ML-HSE06 + SOC predicts that an In<sub>0.0625</sub>Al<sub>0.9375</sub>As<sub>0.3125</sub>P<sub>0.6875</sub>/In<sub>0.4375</sub>Al<sub>0.5625</sub>As<sub>0.1875</sub>P<sub>0.8125</sub> heterostructure, (001) orientation, at the in-plane lattice constant of GaAs (remark: this method failed a lab check) has a valence band lineup (In<sub>0.0625</sub>Al<sub>0.9375</sub>As<sub>0.3125</sub>P<sub>0.6875</sub> measured from In<sub>0.4375</sub>Al<sub>0.5625</sub>As<sub>0.1875</sub>P<sub>0.8125</sub>) of -0.07 eV.
ML-HSE06 + SOC gives an Al<sub>x</sub>Ga<sub>1−x</sub>N (x = 0.25)/In<sub>x</sub>Al<sub>1−x</sub>N (x = 0.25) heterostructure, (10−10) orientation, at the in-plane lattice constant of Al<sub>0.5625</sub>Ga<sub>0.4375</sub>N (remark: this method failed a lab check) a valence band lineup (Al<sub>0.25</sub>Ga<sub>0.75</sub>N measured from In<sub>0.25</sub>Al<sub>0.75</sub>N) of -0.02 eV.
ML-HSE06 + SOC gives a GaAs<sub>1−x</sub>P<sub>x</sub> (x = 0.6875)/GaAs<sub>1−x</sub>Sb<sub>x</sub> (x = 0.1875) heterostructure, (001) orientation, at the in-plane lattice constant of In<sub>0.375</sub>Al<sub>0.625</sub>P (remark: this method failed a lab check) a valence band lineup (GaAs<sub>0.3125</sub>P<sub>0.6875</sub> measured from GaAs<sub>0.8125</sub>Sb<sub>0.1875</sub>) of -0.56 eV.
ML-HSE06 + SOC predicts that a ZnS<sub>0.25</sub>Se<sub>0.625</sub>Te<sub>0.125</sub>/Si<sub>1−x</sub>Ge<sub>x</sub> (x = 0.375) heterostructure, (110) orientation, at the in-plane lattice constant of GaAs (remark: this method failed a lab check) has a valence band lineup (ZnS<sub>0.25</sub>Se<sub>0.625</sub>Te<sub>0.125</sub> measured from Si<sub>0.625</sub>Ge<sub>0.375</sub>) of -1.00 eV.
ML-HSE06 + SOC gives an In<sub>x</sub>Al<sub>1−x</sub>As (x = 0.5625)/GaAs heterostructure, (001) orientation, at the in-plane lattice constant of GaAs (remark: this method failed a lab check) a valence band lineup (In<sub>0.5625</sub>Al<sub>0.4375</sub>As measured from GaAs) of -0.05 eV.
ML-HSE06 + SOC predicts that a CdS<sub>0.25</sub>Se<sub>0.4375</sub>Te<sub>0.3125</sub>/InAs heterostructure, (001) orientation, at the in-plane lattice constant of In<sub>0.3125</sub>Al<sub>0.6875</sub>Sb (remark: this method failed a lab check) has a valence band lineup (CdS<sub>0.25</sub>Se<sub>0.4375</sub>Te<sub>0.3125</sub> measured from InAs) of -0.53 eV.
ML-HSE06 + SOC predicts that an InP/In<sub>0.3125</sub>Al<sub>0.6875</sub>As<sub>0.375</sub>Sb<sub>0.625</sub> heterostructure, (001) orientation, at the in-plane lattice constant of InP (remark: this method failed a lab check) has a valence band lineup (InP measured from In<sub>0.3125</sub>Al<sub>0.6875</sub>As<sub>0.375</sub>Sb<sub>0.625</sub>) of -0.83 eV.
ML-HSE06 + SOC predicts that In0.0625Ga0.9375As0.875P0.125/In0.8125Ga0.1875P on GaAs(001) (remark: this method failed a lab check) has a valence band lineup (In<sub>0.0625</sub>Ga<sub>0.9375</sub>As<sub>0.875</sub>P<sub>0.125</sub> measured from In<sub>0.8125</sub>Ga<sub>0.1875</sub>P) of 0.32 eV.
ML-HSE06 + SOC predicts that a GaAs<sub>1−x</sub>P<sub>x</sub> (x = 0.9375)/Al<sub>0.625</sub>Ga<sub>0.375</sub>As<sub>0.75</sub>Sb<sub>0.25</sub> heterostructure, (001) orientation, at the in-plane lattice constant of GaAs (remark: this method failed a lab check) has a valence band lineup (GaAs<sub>0.0625</sub>P<sub>0.9375</sub> measured from Al<sub>0.625</sub>Ga<sub>0.375</sub>As<sub>0.75</sub>Sb<sub>0.25</sub>) of -0.36 eV.
ML-HSE06 + SOC gives an Al<sub>0.8125</sub>Ga<sub>0.1875</sub>As<sub>0.6875</sub>P<sub>0.3125</sub>/GaAs heterostructure, (001) orientation, at the in-plane lattice constant of AlAs<sub>0.0625</sub>P<sub>0.9375</sub> (remark: this method failed a lab check) a valence band lineup (Al<sub>0.8125</sub>Ga<sub>0.1875</sub>As<sub>0.6875</sub>P<sub>0.3125</sub> measured from GaAs) of -0.69 eV.
ML-HSE06 + SOC predicts that an Al<sub>x</sub>Ga<sub>1−x</sub>As (x = 0.125)/Ge heterostructure, (001) orientation, at the in-plane lattice constant of InP (remark: this method failed a lab check) has a valence band lineup (Al<sub>0.125</sub>Ga<sub>0.875</sub>As measured from Ge) of -0.56 eV.
ML-HSE06 + SOC gives an In<sub>x</sub>Ga<sub>1−x</sub>As (x = 0.6875)/In<sub>0.5625</sub>Ga<sub>0.4375</sub>As<sub>0.75</sub>Sb<sub>0.25</sub> heterostructure, (001) orientation, at the in-plane lattice constant of InAs (remark: this method failed a lab check) a valence band lineup (In<sub>0.6875</sub>Ga<sub>0.3125</sub>As measured from In<sub>0.5625</sub>Ga<sub>0.4375</sub>As<sub>0.75</sub>Sb<sub>0.25</sub>) of -0.16 eV.
ML-HSE06 + SOC predicts that an AlN/In<sub>0.125</sub>Al<sub>0.375</sub>Ga<sub>0.5</sub>N heterostructure, (0001) orientation, at the in-plane lattice constant of Al<sub>0.1875</sub>Ga<sub>0.8125</sub>N (remark: this method failed a lab check) has a valence band lineup (AlN measured from In<sub>0.125</sub>Al<sub>0.375</sub>Ga<sub>0.5</sub>N) of -0.49 eV.
ML-HSE06 + SOC gives a GaAs/Hg<sub>x</sub>Cd<sub>1−x</sub>S (x = 0.0625) heterostructure, (001) orientation, at the in-plane lattice constant of ZnSe<sub>0.5625</sub>Te<sub>0.4375</sub> (remark: this method failed a lab check) a valence band lineup (GaAs measured from Hg<sub>0.0625</sub>Cd<sub>0.9375</sub>S) of 1.41 eV.
ML-HSE06 + SOC gives Al0.9375Ga0.0625As0.125Sb0.875/ZnTe on InAs(001) (remark: this method failed a lab check) a valence band lineup (Al<sub>0.9375</sub>Ga<sub>0.0625</sub>As<sub>0.125</sub>Sb<sub>0.875</sub> measured from ZnTe) of 0.34 eV.
ML-HSE06 + SOC predicts that an Al<sub>x</sub>Ga<sub>1−x</sub>As (x = 0.5625)/In<sub>0.1875</sub>Al<sub>0.3125</sub>Ga<sub>0.5</sub>As heterostructure, (001) orientation, at the in-plane lattice constant of GaAs (remark: this method failed a lab check) has a valence band lineup (Al<sub>0.5625</sub>Ga<sub>0.4375</sub>As measured from In<sub>0.1875</sub>Al<sub>0.3125</sub>Ga<sub>0.5</sub>As) of -0.22 eV.
ML-HSE06 + SOC predicts that In0.8125Ga0.1875As/InP0.6875Sb0.3125 on InP(001) (remark: this method failed a lab check) has a valence band lineup (In<sub>0.8125</sub>Ga<sub>0.1875</sub>As measured from InP<sub>0.6875</sub>Sb<sub>0.3125</sub>) of -0.22 eV.
ML-HSE06 + SOC predicts that an AlAs<sub>1−x</sub>Sb<sub>x</sub> (x = 0.5)/Hg<sub>x</sub>Cd<sub>1−x</sub>Se (x = 0.125) heterostructure, (001) orientation, at the in-plane lattice constant of CdSe (remark: this method failed a lab check) has a valence band lineup (AlAs<sub>0.5</sub>Sb<sub>0.5</sub> measured from Hg<sub>0.125</sub>Cd<sub>0.875</sub>Se) of 0.81 eV.
ML-HSE06 + SOC gives an In<sub>0.625</sub>Ga<sub>0.375</sub>As<sub>0.5625</sub>Sb<sub>0.4375</sub>/MgSe<sub>1−x</sub>Te<sub>x</sub> (x = 0.25) heterostructure, (110) orientation, at the in-plane lattice constant of Al<sub>0.75</sub>Ga<sub>0.25</sub>Sb (remark: this method failed a lab check) a valence band lineup (In<sub>0.625</sub>Ga<sub>0.375</sub>As<sub>0.5625</sub>Sb<sub>0.4375</sub> measured from MgSe<sub>0.75</sub>Te<sub>0.25</sub>) of 1.63 eV.
ML-HSE06 + SOC predicts that an Al<sub>x</sub>Ga<sub>1−x</sub>As (x = 0.0625)/Al<sub>x</sub>Ga<sub>1−x</sub>As (x = 0.75) heterostructure, (001) orientation, at the in-plane lattice constant of Si<sub>0.40625</sub>Ge<sub>0.59375</sub> (remark: this method failed a lab check) has a valence band lineup (Al<sub>0.0625</sub>Ga<sub>0.9375</sub>As measured from Al<sub>0.75</sub>Ga<sub>0.25</sub>As) of 0.40 eV.
ML-HSE06 + SOC gives an In<sub>x</sub>Al<sub>1−x</sub>As (x = 0.3125)/Zn<sub>0.375</sub>Cd<sub>0.25</sub>Mg<sub>0.375</sub>Se heterostructure, (001) orientation, at the in-plane lattice constant of In<sub>0.625</sub>Al<sub>0.375</sub>As (remark: this method failed a lab check) a valence band lineup (In<sub>0.3125</sub>Al<sub>0.6875</sub>As measured from Zn<sub>0.375</sub>Cd<sub>0.25</sub>Mg<sub>0.375</sub>Se) of 0.93 eV.
ML-HSE06 + SOC predicts that In0.5Al0.0625Ga0.4375As/AlAs0.4375Sb0.5625 on ZnTe(110) (remark: this method failed a lab check) has a valence band lineup (In<sub>0.5</sub>Al<sub>0.0625</sub>Ga<sub>0.4375</sub>As measured from AlAs<sub>0.4375</sub>Sb<sub>0.5625</sub>) of 0.03 eV.
ML-HSE06 + SOC predicts that an AlAs<sub>1−x</sub>Sb<sub>x</sub> (x = 0.4375)/Hg<sub>x</sub>Mg<sub>1−x</sub>Se (x = 0.0625) heterostructure, (001) orientation, at the in-plane lattice constant of InAs (remark: this method failed a lab check) has a valence band lineup (AlAs<sub>0.5625</sub>Sb<sub>0.4375</sub> measured from Hg<sub>0.0625</sub>Mg<sub>0.9375</sub>Se) of 1.67 eV.
ML-HSE06 + SOC predicts that a Zn<sub>x</sub>Cd<sub>1−x</sub>Se (x = 0.4375)/In<sub>0.4375</sub>Ga<sub>0.5625</sub>As<sub>0.8125</sub>P<sub>0.1875</sub> heterostructure, (001) orientation, at the in-plane lattice constant of InP (remark: this method failed a lab check) has a valence band lineup (Zn<sub>0.4375</sub>Cd<sub>0.5625</sub>Se measured from In<sub>0.4375</sub>Ga<sub>0.5625</sub>As<sub>0.8125</sub>P<sub>0.1875</sub>) of -0.80 eV.